ordered NbPdCuGa$_{0.5}$Al$_{0.5}$ (P$\bar{4}$m2); ML-r2SCAN (remark: probably metallic, and in good metals electrons carry most of the heat); minimal lattice thermal conductivity (k$_{min}$) 0.89 W/mK
Ba4La3PAu3N (R-3m); ML-r2SCAN (remark: probably metallic, and in good metals electrons carry most of the heat); minimal lattice thermal conductivity (k$_{min}$) 0.294 W/mK
TmAu$_3$ (P4/n); ML-r2SCAN (remark: probably metallic, and in good metals electrons carry most of the heat); minimal lattice thermal conductivity (k$_{min}$) 0.478 W/mK
La$_4$PSb$_2$ (I$\bar{4}$2d); ML-r²SCAN+rVV10 (remark: probably metallic, and in good metals electrons carry most of the heat); minimal lattice thermal conductivity (k$_{min}$) 0.478 W/mK
Hf$_2$Rh$_5$Sb (I4/mmm); ML-r2SCAN (remark: probably metallic, and in good metals electrons carry most of the heat); minimal lattice thermal conductivity (k$_{min}$) 0.92 W/mK
PY$_3$Te$_3$ (R$\bar{3}$m); ML-r²SCAN+rVV10; minimal lattice thermal conductivity (k$_{min}$) 0.488 W/mK
ZnNiTaO$_4$ (Imma); ML-r²SCAN+U; minimal lattice thermal conductivity (k$_{min}$) 1.24 W/mK
Y$_3$CuZn (Cmcm); ML-r2SCAN (remark: probably metallic, and in good metals electrons carry most of the heat); minimal lattice thermal conductivity (k$_{min}$) 0.616 W/mK
Sr$_2$GaGeP (P2$_1$/m); ML-r²SCAN+rVV10; minimal lattice thermal conductivity (k$_{min}$) 0.536 W/mK
Ti$_4$Au$_3$ (R$\bar{3}$m); ML-r2SCAN (remark: probably metallic, and in good metals electrons carry most of the heat); minimal lattice thermal conductivity (k$_{min}$) 0.731 W/mK
HfRu2B2 (I4/mmm); ML-r2SCAN (remark: probably metallic, and in good metals electrons carry most of the heat); minimal lattice thermal conductivity (k$_{min}$) 1.38 W/mK
Cu$_4$AuZn$_5$ (P4/mmm); ML-r2SCAN (remark: probably metallic, and in good metals electrons carry most of the heat); minimal lattice thermal conductivity (k$_{min}$) 0.806 W/mK
Ta3RhAu2In3 (P-62m); ML-r2SCAN (remark: probably metallic, and in good metals electrons carry most of the heat); minimal lattice thermal conductivity (k$_{min}$) 0.656 W/mK
Rb2TeSe3 (P21/c); ML-r²SCAN+rVV10; minimal lattice thermal conductivity (k$_{min}$) 0.245 W/mK
Cu$_2$YAu$_3$ (P4/mmm); ML-r2SCAN (remark: probably metallic, and in good metals electrons carry most of the heat); minimal lattice thermal conductivity (k$_{min}$) 0.517 W/mK
Zr8Al3Ag (P4/mmm); ML-r2SCAN (remark: probably metallic, and in good metals electrons carry most of the heat); minimal lattice thermal conductivity (k$_{min}$) 0.763 W/mK
BaBi$_2$Se$_4$ (Cc); ML-r²SCAN+rVV10; minimal lattice thermal conductivity (k$_{min}$) 0.341 W/mK
Cu$_8$Al (I4/mmm); ML-r2SCAN (remark: probably metallic, and in good metals electrons carry most of the heat); minimal lattice thermal conductivity (k$_{min}$) 1.11 W/mK
CrCo$_2$In (P4/mmm); ML-r2SCAN (remark: probably metallic, and in good metals electrons carry most of the heat); minimal lattice thermal conductivity (k$_{min}$) 1.10 W/mK
BaN (C2/m); ML-r2SCAN (remark: probably metallic, and in good metals electrons carry most of the heat); minimal lattice thermal conductivity (k$_{min}$) 0.409 W/mK
LaPd$_2$In$_4$ (I4/mmm); ML-r2SCAN (remark: probably metallic, and in good metals electrons carry most of the heat); minimal lattice thermal conductivity (k$_{min}$) 0.583 W/mK
Ta$_3$AlIn$_6$Ga$_2$ (I4/mmm); ML-r2SCAN (remark: probably metallic, and in good metals electrons carry most of the heat); minimal lattice thermal conductivity (k$_{min}$) 0.720 W/mK
ZnNi$_6$Al$_5$ (Cmmm); ML-r2SCAN (remark: probably metallic, and in good metals electrons carry most of the heat); minimal lattice thermal conductivity (k$_{min}$) 1.43 W/mK
Rb$_4$SnBr$_6$ (R$\bar{3}$c); ML-r²SCAN+U+rVV10; minimal lattice thermal conductivity (k$_{min}$) 0.284 W/mK
Ti$_3$Al$_3$V$_{24}$SnGe (C2/m); ML-r2SCAN (remark: probably metallic, and in good metals electrons carry most of the heat); minimal lattice thermal conductivity (k$_{min}$) 1.17 W/mK
Pd$_2$AgAu (I4/mmm); ML-r2SCAN (remark: probably metallic, and in good metals electrons carry most of the heat); minimal lattice thermal conductivity (k$_{min}$) 0.663 W/mK
TiPd$_5$Pt$_6$ (Immm); ML-r2SCAN (remark: probably metallic, and in good metals electrons carry most of the heat); minimal lattice thermal conductivity (k$_{min}$) 0.788 W/mK
BaMgFe$_6$Ni$_8$O$_{24}$ (R3m); ML-r²SCAN+U; minimal lattice thermal conductivity (k$_{min}$) 1.70 W/mK
Y$_4$Mg$_3$Rh (P4/mmm); ML-r2SCAN (remark: probably metallic, and in good metals electrons carry most of the heat); minimal lattice thermal conductivity (k$_{min}$) 0.570 W/mK
Cr3FRh4 (P4/mmm); ML-r2SCAN (remark: probably metallic, and in good metals electrons carry most of the heat); minimal lattice thermal conductivity (k$_{min}$) 1.20 W/mK
ordered Ba$_{1.5}$Sr$_{0.5}$SiO$_4$ (P$\bar{3}$m1); ML-r2SCAN; minimal lattice thermal conductivity (k$_{min}$) 0.95 W/mK
Ra$_4$Ru$_6$O$_{18}$Cl (I23); ML-r2SCAN (remark: probably metallic, and in good metals electrons carry most of the heat); minimal lattice thermal conductivity (k$_{min}$) 0.91 W/mK